Estimates, from a fitted model

# ML-estimated thermal conductivity [W/(m K)]; ML-estimated enthalpy of formation [eV/atom]
BaSnGe: 3.06 -0.59
Gd$_4$Cl$_2$O$_5$: 2.54 -3.61
TiRu0.6Co0.4Sb: 8.3 -0.59
Pb3WS5Cl2 (space group Cmcm): 0.59 -0.72
Sc$_2$SnOF$_6$: 1.53 -3.58
Ba$_3$Ru$_2$O$_7$: 2.32 -2.26
CeSSbSe2: 0.61 -1.29
KLu(SO4)2: 2.36 -2.35
Na$_{0.6}$Li$_{0.4}$Br: 1.23 -1.85
KNd(MoO$_4$)$_2$: 2.65 -2.55
BaTm2Bi2O7: 1.06 -2.66
Cu$_{1.88}$Mn$_{0.74}$Fe$_{0.152}$Ga$_{0.228}$BO$_5$: 3.24 -1.71
Co2WSe6: 3.18 -0.42
SrLu$_2$Se$_4$: 1.75 -2.13
PtCrP: 4.57 -0.54
Sc2Ge2Se7 (space group C2/m): 1.85 -1.01